Machine-learning estimates, not calculations

compound	functional	remark	result
Pnma TiSi(110) on P63/mcm Mn5Ge3(10-10)	ML-predicted r²SCAN+rVV10	-	separation work 2.56 J/m²
TiW(100) [bcc (100)] on a cubic SrZrO3(100) substrate	ML-predicted r²SCAN+rVV10	this method failed a lab check: work of separation	separation work 2.12 J/m²
CuAu(101) on NiSi2(110) (fluorite structure)	ML-predicted r²SCAN+rVV10	this method has passed no lab check, and failed one on pairs that react	ideal work of separation (W_sep) 2.47 J/m²
Ta4N5(001) on a NaI(100) substrate	ML-predicted r²SCAN+rVV10	this method failed a lab check: work of separation	separation work 0.57 J/m²
NiSb(0001) on a hexagonal Co(10-11) substrate	ML-predicted r²SCAN+rVV10	-	separation work 3.49 J/m²
AuZn(110) on a Sr2SnS4(010) substrate	ML-predicted r²SCAN+rVV10	this method failed a lab check: work of separation	separation work 0.65 J/m²
Fm-3m TiC(100) on Pa-3 MgTe2(100)	ML-predicted r²SCAN+rVV10	this method failed a lab check: work of separation	separation work 0.86 J/m²
Ni2B(110) on a SnO2(110) substrate	ML-predicted r²SCAN+rVV10	this method failed a lab check: work of separation	separation work 2.04 J/m²
TbTe(100) on a Sn(100) substrate	ML-predicted r²SCAN+rVV10	-	separation work 0.93 J/m²
Au(111) on a Hf3AlN(021) substrate	ML-predicted r²SCAN+rVV10	-	separation work 3.91 J/m²
RuAl(100) on an AlSb(110) substrate	ML-predicted r²SCAN+rVV10	this method failed a lab check: work of separation	separation work 3.84 J/m²
Cmcm HfGe2(010) on Cmcm BaZnOS(010)	ML-predicted r²SCAN+rVV10	this method failed a lab check: work of separation	separation work 0.96 J/m²
LaCu2(10-11) on a ScPt3(100) substrate	ML-predicted r²SCAN+rVV10	-	separation work 3.56 J/m²
V5Si3(110) on a TlBr(110) substrate	ML-predicted r²SCAN+rVV10	this method failed a lab check: work of separation	separation work 1.44 J/m²
CoB(001) on a Ni2Si(001) substrate	ML-predicted r²SCAN+rVV10	-	separation work 4.6 J/m²
Ti2AlC(0001) on a W5Si3(101) substrate	ML-predicted r²SCAN+rVV10	-	separation work 4.53 J/m²